# Neural-network predictions for possibly hypothetical materials

Compound  Method  Remark  Energy of formation [eV per atom]
melt-quenched amorphous Si$_{0.75}$Ti$_{0.18}$Mg$_{0.07}$O$_x$  ML-r2SCAN  a learned potential made the glass  -2.9
melt-quenched amorphous Sr$_{0.68}$Ta$_{0.18}$Si$_{0.09}$Sc$_{0.05}$O$_x$  ML-r2SCAN  a learned potential made the glass  -3.1
melt-quenched amorphous Se$_{0.59}$Ge$_{0.28}$S$_{0.13}$  ML-r²SCAN+D3  a learned potential made the glass  -0.2
amorphous Al43Si32Ta14Sc11 oxynitride with 20% N  ML-r2SCAN  a learned potential made the glass  -2.7
melt-quenched amorphous Se$_{0.71}$Ge$_{0.24}$Sb$_{0.05}$  ML-r²SCAN+D3  a learned potential made the glass  -0.1
melt-quenched amorphous S$_{0.54}$Ge$_{0.27}$Se$_{0.11}$Sb$_{0.08}$  ML-r²SCAN+D3  a learned potential made the glass  -0.3
amorphous Sb28Ga8Ge4Se60  ML-r²SCAN+D3  a learned potential made the glass  -0.3
melt-quenched amorphous Se$_{0.4}$Sb$_{0.28}$Ge$_{0.18}$Te$_{0.14}$  ML-r²SCAN+D3  a learned potential made the glass  -0.1